Surrogate-model predictions

Sb(0001) on FeB-structured TiB(101) | ML-predicted r²SCAN+rVV10 (remark: this method has passed no lab check, and failed one on pairs that react) | ideal work of separation (W_sep) 1.5 J/m^2
CaTiO3(100) covered by BeS(110) | ML-predicted r²SCAN+rVV10 | separation work 0.6 J/m^2
Y2BiO2(001) covered by Hf5Ge3(10-10) | ML-predicted r²SCAN+rVV10 | separation work 2.6 J/m^2
BaI2(100) covered by HfH2(101) | ML-predicted r²SCAN+rVV10 (remark: this method failed a lab check: work of separation) | separation work 0.4 J/m^2
BiOF(001) covered by ZrMo2(110) | ML-predicted r²SCAN+rVV10 (remark: this method failed a lab check: work of separation) | separation work 1.6 J/m^2
Cmcm ZrSi2(010) on Im-3m Mo(110) | ML-predicted r²SCAN+rVV10 | separation work 5 J/m^2
PrSF(001) covered by TiAlN2(001) [rock salt (100)] | ML-predicted r²SCAN+rVV10 (remark: this method failed a lab check: work of separation) | separation work 1.3 J/m^2
Fm-3m CaO(100) on Pmc21 ScAlN2(110) [wurtzite (10-10)] | ML-predicted r²SCAN+rVV10 | separation work 1.4 J/m^2
cubic CdSe(110) covered by LaRh2(110) | ML-predicted r²SCAN+rVV10 (remark: this method failed a lab check: work of separation) | separation work 1.8 J/m^2
RuO2(110) covered by ScPt3(100) | ML-predicted r²SCAN+rVV10 | separation work 3.2 J/m^2
HgPo(100) covered by Ti2InN(0001) | ML-predicted r²SCAN+rVV10 | separation work 3.3 J/m^2
P42/mnm MoO2(001) on P43212 Y2Ge2O7(001) | ML-predicted r²SCAN+rVV10 (remark: this method failed a lab check: work of separation) | separation work 1.7 J/m^2